Task: estimate the ML-r2SCAN with HSE06 band edges result for a F dopant on a S site in AgCu2PS4 (space group Pmn21, No. 31) (in the growth that favours it most) (remark: further charges may be stable).
Answer: E_f(q = +1, EF = E_VBM) 0.41 eV

Task: estimate the ML-r2SCAN with HSE06 band edges result for an In antisite on the Ta site in SrInTaO5 (space group C2/c, No. 15) (in the growth that favours it most) (remark: further charges may be stable).
Answer: E_f(q = +1, EF = E_VBM) 2.60 eV

Q: What does ML-r2SCAN with HSE06 band edges give for a Cl dopant on an O site in YVO4 (space group I41/a, No. 88) (in the growth that favours it most) (remark: further charges may be stable)?
A: The E_f(q = +1, EF = E_VBM) is -1.13 eV.

Q: What does ML-r2SCAN with HSE06 band edges give for a S dopant on a Sc site in Li3ScAt6 (space group C2/m, No. 12) (in the growth that favours it most) (remark: further charges may be stable)?
A: The E_f(q = +1, EF = E_VBM) is 1.39 eV.